These calculated values have been blurred a little, so none is exact

Formula	Symmetry	System	Theory	Remark	Result
monoclinic O₂Zr	P2₁/c	Zr-site Ge neighboring an O monovacancy (Ge_Zr–V_O)	approximate DFT-HSE06	-	(+2/0) charge transition level above the VBM 3.06 eV
cubic CaF₂	-	F-site O neighboring a F self-interstitial (O_F–Fᵢ)	approximate DFT-HSE06	O_F–F_i(+1) has rearranged away from the named sites	(+1/0) charge transition level above the VBM 1.94 eV
cubic O₃Y₂	Ia3̄	O-site F neighboring an O monovacancy (F_O–V_O)	approximate DFT-HSE06	at or just beyond a band edge in HSE06	(-2/-3) charge transition level above the VBM 5.69 eV
wurtzite AlN	P6₃mc	Al-site Mg neighboring Al-site Mg (Mg_Al–Mg_Al)	approximate DFT-HSE06	-	(0/-1) charge transition level above the VBM 0.17 eV
molybdenite (MoS₂)	P6₃/mmc	S-site P neighboring S-site P (P_S–P_S)	approximate DFT-HSE06	P_S–P_S(0) has its parts in two layers; P_S–P_S(-1) has its parts in two layers	(0/-1) charge transition level above the VBM 0.31 eV
HfO2	Pca21	Sc on Hf's site next to Sr on Hf's site	approximate DFT-HSE06	-	(-1/-3) charge transition level above the VBM 1.73 eV
3C-CSi	F4̄3m	Si-site Al neighboring Si-site Al (Al_Si–Al_Si)	approximate DFT-HSE06	-	(-1/-2) charge transition level above the VBM 0.48 eV
HfZrO4	Pc	Sc on Hf's site next to a vacancy of O, an ordered alloy	approximate DFT-HSE06	-	(+1/0) charge transition level above the VBM 4.18 eV
beta-Ga2O3	C2/m	Ge on Ga's site next to Zr on Ga's site	approximate DFT-HSE06	at or just beyond a band edge in HSE06	(+2/0) charge transition level above the VBM 4.39 eV
periclase (MgO)	-	Mg-site Al neighboring O-site N (Al_Mg–N_O)	approximate DFT-HSE06	Al_Mg–N_O(+4) may not be converged	(+4/+2) charge transition level above the VBM 0.12 eV
diamond cubic Si	-	single vacancy neighboring interstitial Li (V_Si–Liᵢ)	approximate DFT-HSE06	the atom fills the vacancy	(+1/0) charge transition level above the VBM -0.72 eV
zinc blende InP	F4̄3m	P-on-In antisite neighboring In-site Sn (P_In–Sn_In)	approximate DFT-HSE06	-	(+3/+2) charge transition level above the VBM 0.18 eV
tetragonal O₃SrTi	-	oxygen–strontium divacancy (V_O–V_Sr)	approximate DFT-HSE06	sensitive to the host's soft mode; the perfect host can distort, which the reference lacks; the host may rearrange around v_O–v_Sr(+2)	(+2/0) charge transition level above the VBM 0.61 eV
wurtzite GaN	P6₃mc	Ga-site Sn neighboring a N self-interstitial (Sn_Ga–Nᵢ)	approximate DFT-HSE06	-	(+1/0) charge transition level above the VBM 1.97 eV
zincite (OZn)	-	Zn-site Sn neighboring interstitial H (Sn_Zn–Hᵢ)	approximate DFT-HSE06	Sn_Zn–H_i(+3) is lower with its parts further apart	(+3/+1) charge transition level above the VBM 1.39 eV
alpha-quartz O₂Si	P3₂21	Si-site As neighboring Si-site P (As_Si–P_Si)	approximate DFT-HSE06	the host may rearrange around As_Si–P_Si(0); the host may rearrange around As_Si–P_Si(-2)	(0/-2) charge transition level above the VBM 7.24 eV